# ML estimates for possibly hypothetical materials (not first-principles results)

crystal & theory & remark & density [g/cm³] \\
\hline
amorphous Al76B21Ga3 oxynitride with 22% N & ML-r²SCAN+rVV10 & a learned potential made the glass & 3.0 \\
a-Al$_{0.54}$Si$_{0.32}$Y$_{0.1}$B$_{0.04}$O$_{0.918}$N$_{0.494}$ & ML-r²SCAN+rVV10 & a learned potential made the glass & 3.2 \\
amorphous B62Sc38 oxide & ML-r²SCAN+rVV10 & a learned potential made the glass & 2.8 \\
amorphous As45Ge7Se44S4 & ML-r²SCAN+rVV10 & a learned potential made the glass & 4.3 \\
amorphous Cu93Hf7 oxide & ML-r²SCAN+rVV10 & a learned potential made the glass & 6.2 \\
amorphous Nb62Ti20Zn18 oxide & ML-r²SCAN+rVV10 & a learned potential made the glass & 4.5 \\
amorphous Ge33Ga10As11Te46 & ML-r²SCAN+rVV10 & a learned potential made the glass & 5.3 \\
a-(GeO$_{2}$)$_{0.773}$(Al$_{2}$O$_{3}$)$_{0.227}$ & ML-r²SCAN+rVV10 & a learned potential made the glass & 3.7 \\
a-Zr$_{22}$Co$_{5}$Ge$_{26}$Si$_{47}$ & ML-r2SCAN meta-GGA & a learned potential made the glass & 5.3 \\
a-Ge$_{29}$As$_{33}$Te$_{28}$Se$_{10}$ & ML-r²SCAN+rVV10 & a learned potential made the glass & 5.1 \\
a-Ge$_{17}$Sb$_{28}$Te$_{14}$S$_{41}$ & ML-r²SCAN+rVV10 & a learned potential made the glass & 4.4 \\
a-(HfO$_{2}$)$_{0.913}$(Y$_{2}$O$_{3}$)$_{0.087}$ & ML-r²SCAN+rVV10 & a learned potential made the glass & 8.9 \\
Si$_{0.52}$B$_{0.31}$P$_{0.17}$O$_{1.93}$ glass & ML-r²SCAN+rVV10 & a learned potential made the glass & 2.2 \\
amorphous Si77B23 oxynitride with 66% N & ML-r²SCAN+rVV10 & a learned potential made the glass & 2.7 \\
a-(ZnO)$_{0.844}$(In$_{2}$O$_{3}$)$_{0.081}$(Ga$_{2}$O$_{3}$)$_{0.075}$ & ML-r²SCAN+rVV10 & a learned potential made the glass & 5.7 \\
amorphous Si87Y13 oxynitride with 45% N & ML-r²SCAN+rVV10 & a learned potential made the glass & 3.1 \\
a-(SiO$_{2}$)$_{0.56}$(ZnO)$_{0.44}$ & ML-r²SCAN+rVV10 & a learned potential made the glass & 3.4 \\
a-(Y$_{2}$O$_{3}$)$_{0.434}$(ZrO$_{2}$)$_{0.45}$(Al$_{2}$O$_{3}$)$_{0.116}$ & ML-r²SCAN+rVV10 & a learned potential made the glass & 5.0 \\
a-(SnO$_{2}$)$_{0.42}$(ZnO)$_{0.25}$(HfO$_{2}$)$_{0.25}$(GeO$_{2}$)$_{0.08}$ & ML-r²SCAN+rVV10 & a learned potential made the glass & 7.0 \\
a-Si$_{18}$As$_{9}$Se$_{73}$ & ML-r²SCAN+rVV10 & a learned potential made the glass & 3.7 \\
amorphous Co$_{61}$Fe$_{18}$B$_{21}$ alloy & ML-r2SCAN meta-GGA & a learned potential made the glass & 8.1 \\
amorphous Cr44Co16B25Si15 & ML-r2SCAN meta-GGA & a learned potential made the glass & 6.4 \\
amorphous B55Fe11P23Hf11 & ML-r2SCAN meta-GGA & a learned potential made the glass & 6.4 \\
amorphous K86Zr14 oxide & ML-r²SCAN+rVV10 & a learned potential made the glass & 3.3 \\